# ML estimates (not calculations)

Calculations on Al/Sc site exchange in AlO3Sc4 (space group P6_3/mmc) (charge: 0) with ML-r²SCAN yield an energy to exchange two nearby atoms of 2.4 eV.

Calculations on Ba3MoO6 (space group C2/m) with ML-r²SCAN yield a static dielectric constant of 35.

Calculations on Ca2Ni15V3 (space group P-3) with ML-GGA-PBEsol yield a resistivity at 300 K of 55 μΩ cm.

With ML-r2SCAN+rVV10 with HSE06 band edges, we obtain for a film of Cmcm Sr2Ta2O7(010) on Fm-3m Rb2Se(110) a valence offset (film less substrate) of -2.7 eV.

Calculations on amorphous Sc50Ge30La20 oxide with ML-r2SCAN with HSE06's shift (remark: a learned potential made the glass; this method failed a lab check) yield a predicted Tauc gap of 5.3 eV.

With ML-r2SCAN+rVV10, we obtain for the Ta2Si(112)–Ir(001) interface (remark: this method failed a lab check) a work of separation of 5.8 J/m².

With ML-r²SCAN, we obtain for AsCs2KO4 (space group Cmc2_1) a bulk modulus of 30 GPa.

Calculations on CaCrN4Sr2 (space group Pmmn) with ML-r²SCAN yield a mean electron effective mass of 1.1 electron masses.

Calculations on Al/Ca site exchange in Al6Ca4O12Se (space group I-43m) (charge: 0) with ML-r²SCAN yield an energy to exchange two nearby atoms of 3.7 eV.

Calculations on a Gd/diamond(100) Schottky junction with ML-r²SCAN yield an interface energy of 2.1 J/m².

With ML-r2SCAN+rVV10, we obtain for 1L-MoSi2N4 on a CoSi2(110) electrode a unrelaxed work of separation of 0.3 J/m².

Calculations on GaMn2Si (space group Cmcm) with ML-r²SCAN (remark: without LO-TO splitting) yield a highest zone-center phonon frequency of 370 cm⁻¹.

Calculations on BaMnO2 (space group Pnma) with ML-HSE yield a formation energy of -2.3 eV per atom.

With ML-r2SCAN+U, we obtain for BiCrO6Ti (space group P4_2nm) a hole mass of 7 m_e.

With ML-HSE, we obtain for In on the Si site in Ba2N8Si5 (space group Pmn2_1) (remark: further charges may be stable) a transition level above valence band (0/-1) of 0.7 eV.

With ML-HSE06 + SOC, we obtain for Si0.875Sn0.125/Si0.15625Ge0.84375 on GaAs(110) (remark: this method failed a lab check) an electron barrier from the first layer into the second of 0.3 eV.

Calculations on YZr5 (space group C2/m) with ML-r²SCAN yield a plasma frequency of 3.3 eV.

Calculations on Al7La24O48Rh (space group Cm) with ML-HSEsol (remark: without LO-TO splitting) yield a highest zone-center phonon frequency of 807 cm⁻¹.

With ML-r²SCAN, we obtain for the a-ZrO2/In3Re interface (remark: a learned potential made the glass; this method failed a lab check) an effective work function of 4.0 eV.

Calculations on Bi3In2Rh10S20 (space group C2/m) with ML-r²SCAN yield a predicted band gap of 0.0 eV.

Calculations on Al on the Mg site in As4BaMg5 (space group P-3m1) with ML-HSE (remark: further charges may be stable) yield a transition level above valence band (+1/0) of 1.4 eV.

With ML-HSE, we obtain for B4CaOs4 (space group P4_2/n) a predicted band gap of 0.0 eV.

Calculations on a GaN channel with an a-Fe2O3 dielectric with ML-r2SCAN with hybrid band edges (remark: a learned potential made the glass; this method failed a lab check) yield an electron barrier of 0.9 eV.

With ML-r²SCAN, we obtain for C2CrU(011) surface (space group Pnma) a surface energy of 2.3 J/m².